Calculated results with some random noise added

Formula, Space group, System, Theory, Remark, Charge-state transition level (+6/+8) referenced to the VBM [eV]
monoclinic HfO2, P21/c, S on O's site next to interstitial N, approximate HSE06 hybrid DFT, S_O–N_i(+8) may not be converged; S_O–N_i(+6) may not be converged; S_O–N_i can rearrange into a lower defect; a level of S_O–N_i may be missing, 0.52